Surrogate-model predictions

Formula & Symmetry & Case & Theory & Result \\
\hline
C54 TiSi2 & - & Pd_Si-V_Si pair & estimated r2SCAN & kinetic barrier to long-range diffusion 1.22 eV \\
HfO2 & P21/c & interstitially diffusing B with charge -1, monoclinic & ML-r2SCAN & rate-limiting migration barrier 1.88 eV \\
cubic Y2O3 & Ia-3 & Be on Y's site next to Nb on Y's site & ML-predicted HSE06 & fixed-charge binding energy for Be_Y(-1) + Nb_Y(0) → Be_Y–Nb_Y(-1) 0.36 eV \\
rutile GeO2 & - & F on O's site next to W on Ge's site & ML-estimated HSE06 & binding energy (positive if they attract) (F_O(+1) + W_Ge(+2) → F_O–W_Ge(+3)) -0.82 eV \\